Estimates for ideal, clean interfaces

[ML-r²SCAN+rVV10] cubic V3Sb(110)/orthorhombic ScAlO3(100) interface (remark: this method failed a lab check: work of separation): work per unit area to separate the interface into two free surfaces = 2.72 J/m²
[ML-r²SCAN+rVV10] Pt3Sn(111) on Ti-ended Ti2SnC(0001) (211 MAX structure) (remark: this method has passed no lab check, and failed one on pairs that react): reversible work per unit area to separate the interface into two free surfaces = 4.87 J/m²
[ML-r²SCAN+rVV10] Cd(0001) coating on rock salt-type SrO(001) (remark: this method failed a lab check: a work of adhesion's change between two substrates): reversible work per unit area to separate the interface into two free surfaces = 0.72 J/m²
[ML-r²SCAN+rVV10] Ni(001) coating on ruthenium diboride-type RuB2(110) (remark: this method has passed no lab check, and failed one on pairs that react): reversible work per unit area to separate the interface into two free surfaces = 4.52 J/m²